Surrogate-model predictions

Calculations on Pm-3m ThTe(111) on Immm Li2PdO2(011) with ML-estimated r2SCAN+rVV10 (remark: this method failed a lab check: work of separation) yield a W<sub>sep</sub> of 2.4 J m-2.

Calculations on Pd<sub>2</sub>Ge(10-10) with an Ag(111) overlayer with ML-estimated r2SCAN+rVV10 yield a W<sub>sep</sub> of 2.3 J m-2.

Calculations on WC(10-10) with a WB(112) overlayer with ML-estimated r2SCAN+rVV10 yield a W<sub>sep</sub> of 4.1 J m-2.

With ML-estimated r2SCAN+rVV10, we obtain for R-3 CaSnO3(01-12) on R-3 MgPdF6(01-12) a W<sub>sep</sub> of 0.7 J m-2.